formula	space group	method	400–700 nm absorption cross section per volume of a sphere in water in the small-particle limit [μm²/μm³]
AgRhTe3	No. 11	ML-r2SCAN+rVV10	13.9